Properties predicted by machine learning (not first-principles results):

Mn₂Pd₃ (I4/mmm) by ML-r²SCAN => shear elastic modulus 64 GPa
TmPd15Ca4 (P4/mmm) by ML-r²SCAN => shear elastic modulus 38.9 GPa
Mn₃SiMo₈O₁₆ (Fddd) by ML-r2SCAN+U+rVV10 => shear elastic modulus 49.0 GPa
Y2Ga3 (I4/mmm) by ML-r²SCAN => shear elastic modulus 44.4 GPa